Estimates for ideal, clean interfaces

When I-42d SiO2(110) on P-3m1 MgBe2N2(10-11) is calculated with ML-predicted r2SCAN+rVV10, the work of separation is 1.57 J/m².

When LaSeF (10-10) deposited on LaN (100) is calculated with ML-predicted r2SCAN+rVV10, the work of separation is 0.52 J/m².

When Ni3Se2 (10-11) deposited on Ta2C (01-11) is calculated with ML-predicted r2SCAN+rVV10, the work of separation is 2.39 J/m².

We ran ML-predicted r2SCAN+rVV10 on a Ni (111)/LiGaO2 (010) stack (remark: this method failed a lab check: a work of adhesion's change between two substrates) and found that its work of separation is 1.58 J/m².